Surrogate-model predictions for materials that may not exist (not first-principles results):

ML-r2SCAN+rVV10 with HSE06 band edges gives a Sn (100) coating on LiTaO3 (10−10) an electron barrier of 1.10 eV.

ML-r²SCAN predicts that Mo3Rb2Te4 [R-3, no. 148] has a predicted band gap of 0.63 eV.

ML-HSE06 + SOC gives CdxMg1−xTe (x = 0.5)/CdTe, pseudomorphic on AlP0.4375Sb0.5625(001) (remark: this method failed a lab check) a hole barrier from the first layer into the second of -0.37 eV.

ML-r²SCAN predicts that Cu2Gd2Tl (310) [P4/mbm, no. 127] has an adsorption energy of F by r2SCAN of -2.76 eV.

ML-HSE06 predicts that the point defect As_S in Ac9Rh4S6Sc3Se18 [Fdd2, no. 43] (remark: further charges may be stable) has a transition level above valence band (0/-1) of 0.48 eV.

ML-r2SCAN with HSE06 band edges predicts that Al vacancy in ZnAlIO4C [C2/c] (remark: further charges may be stable) has a transition level above valence band (+1/0) of 0.72 eV.

ML-r²SCAN gives Cu2FeSrZn5 [P2_1/m, no. 11] a predicted band gap of 0.00 eV.

ML-r2SCAN with HSE06's shift predicts that a-K-Al-Si-Sr-O (cation ratio K:Al:Si:Sr = 46:41:9:4) (remark: a learned potential made the glass; this method failed a lab check) has a predicted Tauc gap of 4.71 eV.

ML-r2SCANh gives GaO3PS [P1, no. 1] (remark: without LO-TO splitting) a highest zone-center phonon of 1134 cm-1.

ML-r2SCAN+rVV10 predicts that AlB5Sc3 (0001) [P-62m, no. 189] has a surface energy of 2.21 J/m2.

ML-HSE06 gives As4AtNaO6 [C2/m, no. 12] a predicted band gap of 3.18 eV.

ML-HSE06 + SOC predicts that Si1−xGex (x = 0.96875)/MgS, pseudomorphic on GaAs(001) (remark: this method failed a lab check) has an electron barrier from the first layer into the second of 0.51 eV.

ML-r²SCAN gives Rh3In2Ga [P6/mmm] a resistivity at 300 K of 12.1 μΩ cm.

ML-HSE06 + SOC predicts that In0.4375Ga0.5625As/In0.3125Ga0.6875As on InP(001) (remark: this method failed a lab check) has a hole barrier from the first layer into the second of -0.05 eV.

ML-DD-r2SCANH with spin-orbit coupling gives Na3Mg5Cd3Sb6 [Pnma] a predicted band gap of 0.56 eV.

ML-r²SCAN predicts that Ru4TmZr (113) [Amm2, no. 38] has a surface energy of 2.30 J/m2.

ML-r2SCAN+rVV10 gives amorphous Mg/Hf-doped ZrO2 (19 cation % Mg and 5 cation % Hf) (remark: a learned potential made the glass) a formation energy of -3.57 eV/atom.

ML-r²SCAN predicts that the (100) surface of MgCu3Sr3 [Imm2] has a work function of 2.63 eV.

ML-r²SCAN predicts that Ir2Sc3Zn3 [P-62m, no. 189] has a plasma frequency of 4.16 eV.

ML-r2SCAN+rVV10 predicts that Br4K3Li (10-14) [R-3c, no. 167] has a surface energy of 0.25 J/m2.

ML-r2SCAN with HSE06 band edges predicts that V2Ga5 on H-terminated diamond(001) (remark: this method failed a lab check) has an electron barrier of 4.91 eV.

ML-r2SCAN with HSE06's shift gives amorphous Ti64Fe24La12 oxide (remark: a learned potential made the glass; this method failed a lab check) a predicted Tauc gap of 4.02 eV.

ML-r²SCAN gives AlNi2O6Sb [R-3, no. 148] (300 K) an isotopically pure lattice thermal conductivity of 17.4 W/(m K).

ML-r²SCAN predicts that GeRh2 (101) [Pnma, no. 62] has a surface energy of 1.83 J/m2.